Q: What does ML-r2SCAN give for Ni3Si on Ga2AsSb(001)?
A: The interfacial energy γ is 1.11 J/m2.

Q: What does ML-r2SCAN give for CsZnP [P63/mmc]?
A: The bulk modulus K is 37.7 GPa.

Task: estimate the ML-r2SCAN result for the ZnSe(001)–MgY interface.
Answer: interfacial energy γ -2.10 J/m2

Task: estimate the ML-r2SCAN+rVV10 result for a neutral S-site vacancy (V<sub>S</sub>) in Ga<sub>2</sub>In<sub>5</sub>P<sub>4</sub>S<sub>5</sub>Zn [R3m, No. 160] (S-rich growth conditions).
Answer: E<sub>f</sub> 2.62 eV

Task: estimate the ML-r2SCAN result for AlSbTeZn [Pmn2<sub>1</sub>, No. 31].
Answer: ε<sub>s</sub> 11.1

Task: estimate the ML-r2SCAN on a learned potential's paths result for O migration by the vacancy mechanism in ZnO [Fm-3m] (charge: -2, path: the easiest).
Answer: activation barrier for hopping 1.41 eV

Q: What does ML-r2SCAN give for a dilute Ni solute in Pd [Fm-3m]?
A: The solution energy referenced to the solute's elemental chemical potential is 0.03 eV.

Task: estimate the ML-r2SCAN result for the (001) surface of Mg3Cd2O5 [P2/m].
Answer: valence band maximum below the vacuum level 5.05 eV

Q: What does ML-r2SCAN give for Co<sub>3</sub>Cr<sub>4</sub>Mo<sub>8</sub>Nb<sub>15</sub> [P-3m1, No. 164]?
A: The formation enthalpy is -0.02 eV atom⁻¹.

Q: What does ML-r2SCAN give for BiPd<sub>2</sub>Sb [Pmmn, No. 59]?
A: The modulus of elasticity in shear is 26.5 GPa.

Q: What does ML-r2SCAN give for an Ac<sub>2</sub>CPd(20-1) slab [C2/m, No. 12]?
A: The work function φ is 2.80 eV.

Q: What does ML-HSE06 give for an As<sub>2</sub>O<sub>3</sub>S<sub>9</sub>Sc<sub>6</sub>(001) slab [P2<sub>1</sub>, No. 4] (from the bulk band edges)?
A: The valence band maximum below the vacuum level is 6.61 eV.

Task: estimate the ML model of a dielectric-dependent hybrid with spin–orbit coupling result for the interface of Y<sub>x</sub>Bi<sub>1−x</sub>ScO<sub>3</sub> (x = 0.5) with LaLuO<sub>3</sub>, (001) orientation, at the in-plane lattice constant of SrHfO<sub>3</sub> (remark: this method failed a lab check).
Answer: conduction band lineup (second layer measured from the first layer) 2.15 eV

Task: estimate the ML-r2SCAN result for CuPt<sub>2</sub>Ti<sub>5</sub> [P4/mmm, No. 123].
Answer: formation enthalpy -0.59 eV atom⁻¹

Task: estimate the ML-r2SCAN+U result for BaNiP2O7 [P21/c].
Answer: modulus of elasticity in shear 35.3 GPa

Task: estimate the ML-r2SCAN result for BaOs on a-Al<sub>2</sub>O<sub>3</sub> (remark: a learned potential made the glass).
Answer: unrelaxed interfacial separation energy per unit area 1.80 J/m2

Task: estimate the ML-r2SCAN+rVV10 result for AsSe<sub>4</sub>Sn<sub>5</sub> [R-3m, No. 166].
Answer: formation enthalpy -0.34 eV atom⁻¹

Q: What does ML-r2SCAN give for Rh<sub>2</sub>TaW [C2/m, No. 12]?
A: The formation enthalpy is -0.33 eV atom⁻¹.

Task: estimate the ML-r2SCAN result for amorphous 28.5Al<sub>2</sub>O<sub>3</sub>–36.5MgO–17.5Ta<sub>2</sub>O<sub>5</sub>–17.5SiO<sub>2</sub> (mol%) (remark: a learned potential made the glass).
Answer: estimated band gap including tail states 4.01 eV

Q: What does ML-r2SCAN+U give for NiO<sub>24</sub>Si<sub>2</sub>Ti<sub>6</sub>Zn<sub>3</sub> [P3, No. 143]?
A: The modulus of elasticity in shear is 59 GPa.

Task: estimate the ML-r2SCAN result for UMn2Ni [P4/mmm].
Answer: bulk modulus K 100 GPa

Q: What does ML-r2SCAN give for KNbO<sub>6</sub>Sr<sub>3</sub> [R-3c, No. 167] (remark: without LO-TO splitting)?
A: The highest Γ-point phonon frequency is 685 1/cm.

Task: estimate the ML-r2SCAN+rVV10 with HSE06 band edges result for TiAl(101) bonded to Y<sub>2</sub>Si<sub>2</sub>O<sub>7</sub>(110) (thortveitite type).
Answer: n-type Schottky barrier height 1.82 eV